an ML model of the study of a defect (r2SCAN+rVV10, against HSE06's band edges) gives the lithium interstitial in trigonal Te (space group P3121, #152) (remark: further charges may be stable) a defect formation energy at mid-gap under the most favorable growth conditions of 0.71 eV.